Machine-learning estimates, not calculations

## Ta$_{2}$B(001) (I4/mcm) on top of CoGa(110) (Pm-3m)
ML-estimated r2SCAN+rVV10 results
ideal work of separation: 4.21 J m-2